1. rhombohedral Au4LaNiZn2 (R-3m): ML-DFT (r2SCAN) P-wave velocity V_P 3.43 km/s
2. triclinic Al2CaN6Sn2Zn (P1): ML-DFT (r2SCAN) zero-point vibrational energy 74.5 meV atom⁻¹